Sn2Nb3N (P4_132, cubic) by ML-r2SCAN -> shear modulus μ 69 GPa